Fm$\bar{3}$m Al(110) on an I4$_{1}$/amd ScPO$_{4}$(100) substrate | ML-r2SCAN+rVV10 (remark: this method failed a lab check) | work of separation (WoS) 0.72 J/m2
(201) K$_{4}$Ag$_{3}$O$_{6}$ surface (#12) | ML-r²SCAN | surface formation energy 0.33 J/m2
junction between K$_{x}$Na$_{1-x}$TaO$_{3}$ (x = 0.5) and Ba$_{0.5}$Sr$_{0.5}$Zr$_{0.25}$Hf$_{0.75}$O$_{3}$, strained to LaInO$_{3}$ (001) | an ML model of a dielectric-dependent hybrid + SOC (remark: this method failed a lab check) | conduction-band edge of Ba$_{0.5}$Sr$_{0.5}$Zr$_{0.25}$Hf$_{0.75}$O$_{3}$ above that of K$_{0.5}$Na$_{0.5}$TaO$_{3}$ 1.90 eV
TiInTe$_{2}$ (#166), neutral V$_{In}$, in the indium-rich limit | ML-r2SCAN+rVV10 | energy of formation -0.03 eV
NbCoIn$_{5}$ (#123) | ML-r²SCAN | compression modulus 90 GPa
K$_{3}$NaAg$_{3}$AuO$_{8}$ (#24) | ML-GGA-PBEsol | compression modulus 46.3 GPa
Cmcm Ca$_{3}$VN$_{3}$(001) on a P2$_{1}$/c TaON(100) substrate | ML-r2SCAN+rVV10 (remark: this method failed a lab check) | work of separation (WoS) 1.89 J/m2
crystalline InNbN$_{2}$ in contact with a-HfO$_{2}$ | ML-r²SCAN (remark: a learned potential made the glass; this method failed a lab check) | effective metal work function 4.08 eV
junction between KTa$_{x}$Sb$_{1-x}$O$_{3}$ (x = 0.5) and BaSnO$_{3}$, strained to CaZr$_{0.75}$Ti$_{0.25}$O$_{3}$ (001) | an ML model of a dielectric-dependent hybrid + SOC (remark: this method failed a lab check) | conduction-band edge of BaSnO$_{3}$ above that of KTa$_{0.5}$Sb$_{0.5}$O$_{3}$ -1.49 eV
PdIrZnGe$_{2}$ (#119) | ML-HSE | estimated band gap E$_{g}$ 0.00 eV
P-3m1 Ge2Sb2Te5(0001) on P4/mmm Ca3BN3(110) | ML-r2SCAN+rVV10 with HSE06 band edges | valence-band edge of Ge$_{2}$Sb$_{2}$Te$_{5}$ above that of Ca$_{3}$BN$_{3}$ -0.17 eV
glassy Ta$_{20.9}$Zr$_{7.5}$Si$_{1.5}$O$_{70.1}$ | ML-r2SCAN+rVV10 (remark: a learned potential made the glass) | E$_{form}$ -3.17 eV per atom
Hf$_{3}$Tl in contact with a-HfO$_{2}$ | ML-r²SCAN (remark: a learned potential made the glass) | unrelaxed interfacial separation energy per unit area 2.82 J/m2
Mg$_{3}$TeO$_{6}$ (#148), single Mg ↔ Te site swap, charge: 0 | ML-r²SCAN | antisite pair formation energy (nearby sites) 5.63 eV
P4/nmm ZrSiSe(001) on C2/m As2Te3(100) | ML-r2SCAN+rVV10 with HSE06 band edges (remark: this method failed a lab check) | n-SBH 0.43 eV
(021) SiLi$_{3}$Zn$_{2}$ surface (#65) | ML-r²SCAN | work function φ 2.94 eV
Cd(OH)Br (#164), neutral V$_{Cd}$, in the cadmium-rich limit | ML-r²SCAN | energy of formation 4.17 eV
CaNbF$_{7}$ (#11) | ML-r²SCAN | effective mass of electrons 16.0 m0
amorphous As20Te16Si10Se54 | ML-HSE (remark: a learned potential made the glass) | estimated E$_{gap}$ (excl. tail states) 2.09 eV
MgBe$_{4}$Zn$_{3}$Si$_{8}$N$_{16}$ (#2) | ML-r²SCAN | effective mass of electrons 0.43 m0
Rb4V2S11 (Pca21) | ML-r2SCAN+rVV10 | hole effective mass 9.0 m0
P4bm Ba$_{2}$TiSi$_{2}$O$_{8}$(100) on a P2$_{1}$/m TiS$_{3}$(001) substrate | ML-r2SCAN+rVV10 (remark: this method failed a lab check) | work of separation (WoS) 0.31 J/m2
FeClF (P42/mmc), (110) surface | ML-r2SCAN+U+rVV10 | surface formation energy 0.50 J/m2
PbTi$_{7}$O$_{16}$ (#1), O$_{Ti}$ | ML-r2SCAN with HSE06 band edges (remark: further charges may be stable) | charge-state transition level (0/-1) referenced to the VBM 1.97 eV